Approximate values: calculated results with some random noise added.

Property: acceptor level (0/-1) above E_v; system: Re on W's site next to a vacancy of S in 2H-WS2 (P63/mmc); approximate r2SCAN meta-GGA value: about 0.95 eV.
The approximate HSE06 hybrid DFT result for the donor level (+1/0) below E_c of B_Si–O_i in beta-silicon nitride (P63/m, hexagonal) (remark: B_Si–O_i(+1) can rearrange into a lower defect; B_Si–O_i(0) can rearrange into a lower defect; B_Si–O_i can rearrange into a lower defect) is about 5.47 eV.
Approximate r²SCAN+rVV10 | the cubic CdTe(110)/rutile CoF2(100) interface | interfacial work of separation | 0.76 J m-2
The approximate r2SCAN meta-GGA result for the energy barrier for three-dimensional migration of interstitial phosphorus diffusion in rock-salt magnesium oxide (q=+3) is about 2.2 eV.
Within approximate HSE06 hybrid DFT, the binding energy E_b (neutral defects, energy released on pairing) for V_O–V_O in tetragonal STO (remark: sensitive to the host's soft mode; the perfect host can distort, which the reference lacks; v_O–v_O(+4) may not be converged) comes to about -0.11 eV.
Within approximate r²SCAN+rVV10 with HSE06 band edges, the n-type Schottky barrier for cubic RuAl(110) on orthorhombic CrSBr(001) (remark: this method failed a lab check: a barrier's change between two metals on one substrate) comes to 0.32 eV.
For a system consisting of a SrFI/SiH van der Waals heterostructure (remark: this method failed a lab check: barrier for holes), the approximate r²SCAN+rVV10 with HSE06 band edges valence band discontinuity ΔE_v (positive if higher in SiH) is about 1.53 eV.
In the approximate r2SCAN meta-GGA description of lead substituted for germanium or silicon at the interface of Si0.75Ge0.25 grown on Si(001) (1.69×10¹⁴ per cm²) (remark: the alloy is an ordered stand-in), the change in ΔE_v and ΔE_c (Si0.75Ge0.25 − Si) is -0.01 eV.
The binding energy E_b ((Ga_Zn–N_O)^• formed from Ga_Zn^• + N_O^×, energy released on pairing) that approximate r2SCAN meta-GGA assigns to Ga on Zn's site next to N on O's site in wurtzite ZnO (P63mc) is -0.01 eV.
For reference, the approximate r²SCAN+rVV10 with HSE06 band edges conduction band discontinuity ΔE_c (positive if higher in PbTe) for the cubic PbTe(111)/rhombohedral Bi2Te3(0001) heterointerface is 1.17 eV.
With approximate r²SCAN+rVV10 with HSE06 band edges, the valence band discontinuity ΔE_v (positive if higher in WSSe) for a PdS2/WSSe van der Waals heterostructure (remark: this method failed a lab check: barrier for holes) is 1.26 eV.
For a system consisting of S on O's site next to a vacancy of Zn in wurtzite ZnO (P63mc) (remark: S_O–v_Zn can rearrange into a lower defect), the approximate HSE06 hybrid DFT metastable acceptor level (0/-1) above E_v is about 1.7 eV.
Within the approximate HSE06+SOC approximation, the electron Schottky barrier shift Δφ_Bn for a-Ti0.50Si0.50/Si contact sample #8 with Si-site P in the film (site #13, neighbors 6 × Ti, 1 × Si) takes the value 0.0 eV.
In this work, the energy to transfer the dopant from the In0.5Ga0.5P interior to the interface for an interstitial hydrogen atom at the interface of In0.5Ga0.5P grown on (001)-oriented GaAs (1.56×10¹⁴ per cm²) at the approximate r2SCAN meta-GGA level is 0.1 eV.
In approximate HSE06 hybrid DFT, the binding energy E_b (neutral defects, energy released on pairing) associated with a vacancy of O next to a vacancy of O in ZrSiO4 (I41/amd) is about -0.1 eV.
The table lists the approximate r2SCAN meta-GGA energy to transfer the dopant from the Si0.75Ge0.25 interior to the interface for Sn in place of Ge or Si at the interface of Si0.75Ge0.25 on Si(001) (0.42×10¹⁴ per cm²) (remark: the alloy is an ordered stand-in) as -0.02 eV.
For the transition level (-4/-6) above E_v for C_Al–N_O in α-aluminum oxide (R-3c, rhombohedral) (remark: C_Al–N_O(-4) has rearranged away from the named sites; C_Al–N_O(-4) may not be converged; C_Al–N_O(-6) can rearrange into a lower defect; C_Al–N_O(-6) has rearranged away from the named sites; some electrons of C_Al–N_O(-6) may be the host's own; C_Al–N_O(-6) may not be converged; the host may rearrange around C_Al–N_O(-6); the host may rearrange around C_Al–N_O(-4)), the approximate r2SCAN meta-GGA value is 7.1 eV.
Entry for a MoSeTe/ZnPS3 van der Waals heterostructure: approximate r²SCAN+rVV10 with HSE06 band edges conduction band discontinuity ΔE_c (positive if higher in MoSeTe) = 0.34 eV.
